- Zr3Pt2Bi3 (space group P-62m): ML-r2SCAN meta-GGA plasma frequency 3.12 eV
- Zn3PtO2(ScO3)2 (space group C2/m): ML-r²SCAN+U hole mass 2.40 m_e
- La2Zr2O7(110) covered by MgAg(110): ML-r²SCAN+rVV10 with HSE06 band edges (remark: this method failed a lab check) electron barrier 1.50 eV
- TiNb3GaSi (space group Pm-3): ML-r2SCAN meta-GGA bulk modulus 169 GPa
- Ta(110) on top of fluorite-type PbF2(110): ML-r²SCAN+rVV10 (remark: this method failed a lab check) work of separation 1.76 J/m²
- Mo3W on amorphous Al2O3: ML-r2SCAN meta-GGA (remark: a learned potential made the glass) unrelaxed work of separation 2.32 J/m²
- Ca2CrN3 (space group P-1): ML-HSE06 hybrid DFT estimated band gap 2.00 eV
- Mg5Pd4As (space group P4/mmm), neutral Mg vacancy, Mg-rich: ML-r2SCAN meta-GGA formation energy 1.53 eV
- SrCuCrTe3 (space group P21/m): ML-r2SCAN meta-GGA electron effective mass 1.37 electron masses
- Ru4La5(301) (space group I4/mmm): an ML model of the study of adsorption in HSE06 (starting from r²SCAN's structures) adsorption energy of H by HSE06 -1.04 eV
- amorphous Ag59Te33Se8: ML-r2SCAN meta-GGA (remark: a learned potential made the glass) static dielectric constant 23.7
- amorphous titanium-molybdenum-cobalt (47 at.% Ti, 44 at.% Mo and 9 at.% Co): ML-r2SCAN meta-GGA (remark: a learned potential made the glass) formation energy 0.11 eV/atom